β-Al0.5In0.25Ga1.25O3/β-AlIn0.5Ga0.5O3 on β-Ga2O3(001)
functional: an ML model of a dielectric-dependent hybrid with spin–orbit coupling
remark: this method failed a lab check
hole barrier from the first layer into the second: 0.03 eV

β-Al0.75In0.5Ga0.75O3/β-Al1.5In0.25Ga0.25O3 interface (substrate: β-AlIn0.25Ga0.75O3(010))
functional: an ML model of a dielectric-dependent hybrid with spin–orbit coupling
remark: this method failed a lab check
hole barrier from the first layer into the second: 0.26 eV

β-AlIn0.5Ga0.5O3/β-Al1.5Ga0.5O3 on β-AlGaO3(001)
functional: an ML model of a dielectric-dependent hybrid with spin–orbit coupling
remark: this method failed a lab check
hole barrier from the first layer into the second: 0.48 eV

β-Al1.5In0.5O3/β-Ga2O3 interface (substrate: β-Al0.75Ga1.25O3(010))
functional: an ML model of a dielectric-dependent hybrid with spin–orbit coupling
remark: this method failed a lab check
hole barrier from the first layer into the second: -0.19 eV

β-Al0.25In0.5Ga1.25O3/β-Ga2O3 interface (substrate: β-AlGaO3(−201))
functional: an ML model of a dielectric-dependent hybrid with spin–orbit coupling
remark: this method failed a lab check
hole barrier from the first layer into the second: 0.43 eV

SrSn0.75Ge0.25O3/YSc0.5In0.5O3 interface (substrate: NdGaO3(001))
functional: an ML model of a dielectric-dependent hybrid with spin–orbit coupling
remark: this method failed a lab check
hole barrier from the first layer into the second: -0.60 eV

LaSc0.25Lu0.75O3/SrSnO3 interface (substrate: AgNbO3(001))
functional: an ML model of a dielectric-dependent hybrid with spin–orbit coupling
remark: this method failed a lab check
hole barrier from the first layer into the second: 1.29 eV

KTaO3/SrZr0.5Sn0.5O3 interface (substrate: SrSnO3(001))
functional: an ML model of a dielectric-dependent hybrid with spin–orbit coupling
remark: this method failed a lab check
hole barrier from the first layer into the second: 0.59 eV

LaSc0.75Y0.25O3/SrSnO3 interface (substrate: SrHfO3(001))
functional: an ML model of a dielectric-dependent hybrid with spin–orbit coupling
remark: this method failed a lab check
hole barrier from the first layer into the second: 0.59 eV

Ba0.5Pb0.5TiO3/LaAl0.5In0.5O3 interface (substrate: SrTiO3(001))
functional: an ML model of a dielectric-dependent hybrid with spin–orbit coupling
remark: this method failed a lab check
hole barrier from the first layer into the second: 1.20 eV

KTa0.5Nb0.5O3/Sr0.5Pb0.5TiO3 interface (substrate: KSbO3(001))
functional: an ML model of a dielectric-dependent hybrid with spin–orbit coupling
remark: this method failed a lab check
hole barrier from the first layer into the second: -1.02 eV

β-Al1.25In0.5Ga0.25O3/β-In0.25Ga1.75O3 on β-Al0.25Ga1.75O3(−201)
functional: an ML model of a dielectric-dependent hybrid with spin–orbit coupling
remark: this method failed a lab check
hole barrier from the first layer into the second: -0.04 eV

β-In0.5Ga1.5O3/β-Al0.75Ga1.25O3 interface (substrate: β-Al0.25Ga1.75O3(−201))
functional: an ML model of a dielectric-dependent hybrid with spin–orbit coupling
remark: this method failed a lab check
hole barrier from the first layer into the second: 0.43 eV

K0.5Na0.5NbO3/PbHfO3 interface (substrate: Ba0.5Sr0.5Zr0.5Ti0.5O3(001))
functional: an ML model of a dielectric-dependent hybrid with spin–orbit coupling
remark: this method failed a lab check
hole barrier from the first layer into the second: -0.58 eV

BaTiO3/La0.5Y0.5ScO3 interface (substrate: KTaO3(001))
functional: an ML model of a dielectric-dependent hybrid with spin–orbit coupling
remark: this method failed a lab check
hole barrier from the first layer into the second: 0.27 eV

NaTaO3/Ba0.5Sr0.5TiO3 interface (substrate: SrTiO3(001))
functional: an ML model of a dielectric-dependent hybrid with spin–orbit coupling
remark: this method failed a lab check
hole barrier from the first layer into the second: -0.65 eV

β-In0.25Ga1.75O3/β-Al0.75In0.5Ga0.75O3 interface (substrate: β-Al0.25Ga1.75O3(010))
functional: an ML model of a dielectric-dependent hybrid with spin–orbit coupling
remark: this method failed a lab check
hole barrier from the first layer into the second: -0.09 eV

β-Al0.5In0.25Ga1.25O3/β-AlIn0.25Ga0.75O3 interface (substrate: β-Al0.25Ga1.75O3(−201))
functional: an ML model of a dielectric-dependent hybrid with spin–orbit coupling
remark: this method failed a lab check
hole barrier from the first layer into the second: 0.21 eV

K0.5Na0.5SbO3/Sr0.5Pb0.5TiO3 on BaTiO3(001)
functional: an ML model of a dielectric-dependent hybrid with spin–orbit coupling
remark: this method failed a lab check
hole barrier from the first layer into the second: -1.54 eV

PbZr0.5Ti0.5O3/SrGeO3 interface (substrate: BiScO3(001))
functional: an ML model of a dielectric-dependent hybrid with spin–orbit coupling
remark: this method failed a lab check
hole barrier from the first layer into the second: 0.77 eV

PbZrO3/KNb0.5Sb0.5O3 interface (substrate: SrSnO3(001))
functional: an ML model of a dielectric-dependent hybrid with spin–orbit coupling
remark: this method failed a lab check
hole barrier from the first layer into the second: 1.14 eV

KTaO3/LaScO3 interface (substrate: KNbO3(001))
functional: an ML model of a dielectric-dependent hybrid with spin–orbit coupling
remark: this method failed a lab check
hole barrier from the first layer into the second: -0.12 eV

La0.5Bi0.5Al0.5Sc0.5O3/NaNbO3 interface (substrate: SrSnO3(001))
functional: an ML model of a dielectric-dependent hybrid with spin–orbit coupling
remark: this method failed a lab check
hole barrier from the first layer into the second: 0.27 eV

β-Al1.25Ga0.75O3/β-Al0.75Ga1.25O3 interface (substrate: β-AlIn0.25Ga0.75O3(001))
functional: an ML model of a dielectric-dependent hybrid with spin–orbit coupling
remark: this method failed a lab check
hole barrier from the first layer into the second: -0.14 eV

NaSbO3/NaTaO3 interface (substrate: PbZr0.5Ge0.5O3(001))
functional: an ML model of a dielectric-dependent hybrid with spin–orbit coupling
remark: this method failed a lab check
hole barrier from the first layer into the second: -0.36 eV

Y0.5Bi0.5Al0.25In0.75O3/KNbO3 interface (substrate: Ba0.5Pb0.5ZrO3(001))
functional: an ML model of a dielectric-dependent hybrid with spin–orbit coupling
remark: this method failed a lab check
hole barrier from the first layer into the second: 0.33 eV

CaSnO3/SrTiO3 interface (substrate: PrScO3(001))
functional: an ML model of a dielectric-dependent hybrid with spin–orbit coupling
remark: this method failed a lab check
hole barrier from the first layer into the second: -1.09 eV

β-Al1.25Ga0.75O3/β-Al1.25In0.25Ga0.5O3 interface (substrate: β-Al0.5In0.25Ga1.25O3(−201))
functional: an ML model of a dielectric-dependent hybrid with spin–orbit coupling
remark: this method failed a lab check
hole barrier from the first layer into the second: -0.13 eV

PbZrO3/Sr0.5Pb0.5SnO3 on Sr0.5Pb0.5HfO3(001)
functional: an ML model of a dielectric-dependent hybrid with spin–orbit coupling
remark: this method failed a lab check
hole barrier from the first layer into the second: 0.45 eV

La0.5Bi0.5InO3/NaSbO3 on Ca0.5Pb0.5TiO3(001)
functional: an ML model of a dielectric-dependent hybrid with spin–orbit coupling
remark: this method failed a lab check
hole barrier from the first layer into the second: 1.65 eV

PbSn0.75Ti0.25O3/SrHf0.25Sn0.75O3 interface (substrate: K0.5Ag0.5Ta0.25Nb0.75O3(001))
functional: an ML model of a dielectric-dependent hybrid with spin–orbit coupling
remark: this method failed a lab check
hole barrier from the first layer into the second: 1.27 eV

β-AlIn0.25Ga0.75O3/β-AlGaO3 on β-In0.25Ga1.75O3(001)
functional: an ML model of a dielectric-dependent hybrid with spin–orbit coupling
remark: this method failed a lab check
hole barrier from the first layer into the second: -0.04 eV